According to ML-r2SCAN, orthorhombic Ta4V12FeSi4 (space group I2_12_12_1) has an imaginary part of the relative permittivity at 633 nm of 28.5. At the ML-r2SCAN level, MgPd2Si2 (space group Fmmm) shows an imaginary part of the relative permittivity at 633 nm of 18.9. According to ML-r2SCAN, hexagonal PaCuSi (space group P6_3/mmc) has an imaginary part of the relative permittivity at 633 nm of 21.6. According to ML-r2SCAN, orthorhombic Ni2GaAl3 (space group C222_1) has an imaginary part of the relative permittivity at 633 nm of 19.6. According to ML-r2SCAN, rhombohedral Fe6CB (space group R-3) has an imaginary part of the relative permittivity at 633 nm of 22.7. According to ML-r2SCAN, trigonal YV5Co3 (space group P3m1) has an imaginary part of the relative permittivity at 633 nm of 31.9. At the ML-r2SCAN level, monoclinic Y12Hf10ZrAu (space group C2/m) shows an imaginary part of the relative permittivity at 633 nm of 18.0. At the ML-r²SCAN+rVV10 level, orthorhombic PtAuInTe3 (space group Cmcm) shows an imaginary part of the relative permittivity at 633 nm of 23.2. At the ML-r2SCAN level, orthorhombic Sc6RuBa5 (space group Cmmm) shows an imaginary part of the relative permittivity at 633 nm of 13.4. According to ML-r2SCAN, Y3IrPt2InP2 (space group Amm2) has an imaginary part of the relative permittivity at 633 nm of 14.9. According to ML-r2SCAN, cubic Hf12Zr6Zn21Cu10Pt3 (space group P-43m) has an imaginary part of the relative permittivity at 633 nm of 23.6. According to ML-r2SCAN, TaRuRh2 (space group P4/mmm) has an imaginary part of the relative permittivity at 633 nm of 33.3. According to ML-r2SCAN, tetragonal IrNi4 (space group I4/mmm) has an imaginary part of the relative permittivity at 633 nm of 24.8. According to ML-r2SCAN, tetragonal ZnInGa3 (space group I4mm) has an imaginary part of the relative permittivity at 633 nm of 36.6. According to ML-r2SCAN, orthorhombic MgMn3Sn8Ru2Pt (space group Cmcm) has an imaginary part of the relative permittivity at 633 nm of 23.5. According to ML-r2SCAN, orthorhombic Mg2Pd6Si (space group Immm) has an imaginary part of the relative permittivity at 633 nm of 17.1. According to ML-r2SCAN, orthorhombic Y2Ag3Al5 (space group Ibam) has an imaginary part of the relative permittivity at 633 nm of 15.6. At the ML-r2SCAN level, LuSc7Te2S5 (space group Cmme) shows an imaginary part of the relative permittivity at 633 nm of 7.7. At the ML-r²SCAN+rVV10 level, hexagonal CaCd3Sb3 (space group P6_3/m) shows an imaginary part of the relative permittivity at 633 nm of 5.5. At the ML-r2SCAN level, Ca4Cu3Ga (space group Pmm2) shows an imaginary part of the relative permittivity at 633 nm of 9.2. At the ML-r2SCAN level, monoclinic Ba4Mn3V3Si2Sn8 (space group Pm) shows an imaginary part of the relative permittivity at 633 nm of 17.1. According to ML-r2SCAN, ScHf4Rh5 (space group P4/mmm) has an imaginary part of the relative permittivity at 633 nm of 8.2. At the ML-r2SCAN level, triclinic Zr4AlIn2Ag3 (space group P-1) shows an imaginary part of the relative permittivity at 633 nm of 19.4. According to ML-r2SCAN, tetragonal Pd4In3Ga (space group P4/mmm) has an imaginary part of the relative permittivity at 633 nm of 8.0.